crystal & space group & method & result \\
\hline
ScRh₆Ge₄ & R3̄m & ML-r²SCAN & phonon free energy F_ph(1000 K) -381 meV atom⁻¹ \\
I41/amd ScPO4(110) on Fd-3m Si(110), fit 2 & - & ML-r2SCAN+rVV10 & dipole-induced potential shift at the interface -0.64 eV \\
brownmillerite Ba₂In₂O₅(100) grown on orthorhombic InOF(100) & - & ML-r2SCAN+rVV10 & dipole-induced potential shift at the interface -0.50 eV \\
ZrTiIrPd & F4̄3m & ML-r²SCAN & reflectivity (550 nm) 40.2 % \\
ZnNiAs₂O₇ & P2₁/c & ML-r2SCAN+U & 11 component of the elastic stiffness tensor in Voigt notation 180 GPa \\
Mn₅SnSi₂ & Amm2 & ML-r²SCAN & volume dependence of the magnetic moment, ∂ln m/∂ln V 0.88 \\
CsNb(AsO₄)₂ & P1̄ & ML-r2SCAN+U shifted to the HSE06 gap & coefficient of direct absorption for 589 nm light 0.0 per μm \\
NbNiOPt & I-4m2 & ML-r²SCAN & 66 component of the elastic stiffness tensor in Voigt notation 134.4 GPa \\
LiAg₂SbSeS₃ & P1 & ML-r2SCAN+rVV10 & Poisson ratio 0.365 \\
Zn₂Ni₆Pd₂Pt₉ & C2/m & ML-r²SCAN & Fermi-surface rms average of v_F 3.49 ×10⁵ m/s \\
ScMo & Imma & ML-r²SCAN & imaginary part of the interband dielectric function at 0.75 eV 42.2 \\
Mg₄Zn & Imma & ML-r²SCAN & unscreened plasma energy (minimum over polarisation directions) 6.13 eV \\
Y₆In₂SbSe₁₁ & Cm & ML-r2SCAN + spin-orbit coupling & spin splitting Δ_CB 3.5 meV \\
La₄Pd₃In & I4mm & ML-r²SCAN & reflectivity (450 nm) 44.1 % \\
YCdAsSe & R3̄m & ML-r2SCAN + spin-orbit coupling & spin-splitting energy ΔE (VB) 0.00 meV \\
Mg₄Ta₂O₉ & P3̄c1 & ML-r2SCAN+U & net magnetization 0.000 μ_B/atom \\